Surrogate-model predictions

Compound	Symmetry	Case	Functional	Result
LaAlO3	R-3c	Sb migration by the interstitial mechanism, rhombohedral, charge -1	ML-estimated r2SCAN	migration barrier 0.88 eV
zinc blende ZnS	F-43m	Zr$_{\mathrm{i}}$ diffusion, +4 charge state	ML-predicted r2SCAN	migration barrier 1.74 eV
monoclinic zirconium oxide	-	pair made of yttrium on the zirconium site and phosphorus on the zirconium site	ML-predicted HSE06	complex binding energy (P$_{\mathrm{Zr}}$ (q = +2) + Y$_{\mathrm{Zr}}$ (q = 0) → (P$_{\mathrm{Zr}}$-Y$_{\mathrm{Zr}}$) (q = +2), positive if bound) 0.55 eV
wurtzite beryllia	P6$_3$mc	As$_{\mathrm{i}}$ diffusion, -1 charge state	ML-estimated r2SCAN	migration barrier 1.23 eV